Learned estimates of DFT results for materials that may not exist (not first-principles results)

| crystal | symmetry | method | lowest plasmon [eV] |
|---|---|---|---|
| Cu9Sc2Ca | R-3m, #166 | ML-r²SCAN | 11 |
| Pt7Ba3Si4 | C2/m, #12 | ML-r²SCAN | 13 |
| Ru6SnNbTa3C3 | Cm, #8 | ML-r²SCAN | 19 |
| TaTiS4 | Imm2, #44 | ML-r²SCAN+U | 2 |
| Sn6Cr2Ti | C222, #21 | ML-r²SCAN | 15 |
| NiIr2Hf | P4/mmm, #123 | ML-r²SCAN | 15 |
| Ir4TiSc2Zr6 | P4/mmm, #123 | ML-r²SCAN | 14 |
| Au4LaBa4 | C2/m, #12 | ML-r²SCAN | 7 |
| Sn2Ni4LaBa | P-6m2, #187 | ML-r²SCAN | 12 |
| BiNi2Zr5 | Cccm, #66 | ML-r²SCAN | 16 |
| Pt4IrRh3 | Fmm2, #42 | ML-r²SCAN | 17 |
| SrB2SbCN | I4/mmm, #139 | ML-r²SCAN | 12 |
| Y4CaSb5 | Immm, #71 | ML-r²SCAN+rVV10 | 15 |
| PtAg9Sc6Zr9Sr3 | C2/c, #15 | ML-r²SCAN | 12 |
| InZr5S8 | Cm | ML-r²SCAN | 19 |
| Th2C2Bi | C2/c, #15 | ML-r²SCAN | 15 |
| Cu3Sc2Ca | P4/mmm, #123 | ML-r²SCAN | 12 |
| Pt3Zn5Al3Ta | Cmmm, #65 | ML-r²SCAN | 17 |
| Ni7CoFeMn7Ge8 | P4/mmm, #123 | ML-r²SCAN | 18 |
| GaHfNi2 | P6_3/mmc, #194 | ML-r²SCAN | 15 |
| Zn2AgRu | P4/mmm, #123 | ML-r²SCAN | 14 |
| Sc3Cu2Sn | Cmmm | ML-r²SCAN | 13 |
| NiZn2Al6TaCa4 | R3m, #160 | ML-r²SCAN | 13 |
| Sr2Mg2NiGe4BiPd8 | P-4m2 | ML-r²SCAN | 13 |
| Zr4GeSb3 | P-3m1, #164 | ML-r²SCAN | 17 |
| HfLi2Zn3 | P6/mmm | ML-r²SCAN | 13 |
| IrCuCo4Ti3Ta | P4/mmm, #123 | ML-r²SCAN | 16 |
| Fe3Y4Ge5 | C2/m, #12 | ML-r²SCAN | 16 |
| La2Ti2ZnGa6Bi | Amm2 | ML-r²SCAN | 14 |
| InZr2Cu4Ge4 | P-31m | ML-r²SCAN | 16 |
| CrPd3Au4 | Immm | ML-r²SCAN | 20 |
| Ti9Au6Ca2 | P6/mmm, #191 | ML-r²SCAN | 12 |